Properties predicted by machine learning for possibly hypothetical materials:

ML-r2SCAN gives amorphous As72Sc28 oxynitride with 37% N (remark: a learned potential made the glass) a predicted gap with tail states of 2.6 eV.

ML-r2SCAN gives amorphous Mg92Sc8 oxynitride with 8% N (remark: a learned potential made the glass) a predicted gap with tail states of 2.7 eV.